Surrogate-model predictions

Formula, Theory, Remark, Interface separation energy [J m⁻²]
CdO (100)/Cs2PbCl6 (100) interface, ML-r2SCAN+rVV10, -, 0.2
Nb (110)/SrWO4 (001) interface, ML-r2SCAN+rVV10, this method failed a lab check: work of separation, 1.62